compound  functional  remark  E_form [eV per atom]
amorphous Si50Al26Sc18Ti6 oxide  ML-r2SCAN meta-GGA  a learned potential made the glass  -3.11